Properties predicted by machine learning for materials that may not exist

orthorhombic copper iron oxide (Cu<sub>2</sub>Fe<sub>2</sub>O<sub>5</sub>) [No. 57]
functional: ML-r2SCAN+U
effective hole mass: 4 m₀

tetragonal chromium ruthenium boride (Cr<sub>2</sub>RuB<sub>6</sub>) [No. 141]
functional: ML-r2SCAN
bulk modulus B: 292 GPa